# Learned estimates of DFT results

- Na3AlP3O9N (space group P213, No. 198), T = 300 K: ML-r2SCAN τ_median of heat-conducting phonons 7.7 ps